Approximate values from a learned model for real and hypothetical materials (not calculations):

Formula & Theory & Remark & Electron barrier [eV] \\
\hline
Pnma TiSi(110) on P21/c As2Se3(010) & ML-r²SCAN+rVV10 with HSE06 band edges & this method failed a lab check & 1.1 \\
Re(10-10) on a ZnGeAs$_2$(101) substrate & ML-r²SCAN+rVV10 with HSE06 band edges & this method failed a lab check & 0.8 \\
YbHg(110) on a Dy$_2$O$_3$(110) substrate & ML-r²SCAN+rVV10 with HSE06 band edges & this method failed a lab check; 4f levels left out & 1.0 \\
In(101) on a NdScO$_3$(100) substrate & ML-r²SCAN+rVV10 with HSE06 band edges & this method failed a lab check; 4f levels left out & 2.3 \\